Estimates, from a fitted model

Meanwhile, the ML-estimated band gap E_g of VSiTe3 is 0.11 electron-volts.